Machine-learning estimates, not calculations

Calculations on a titanium–nickel defect pair (Ti_Hf–Niᵢ) in m-hafnium(IV) oxide with ML-predicted HSE06 (remark: shallow levels aren't counted) yield a (-/2-) level relative to the valence band maximum of 5.18 eV.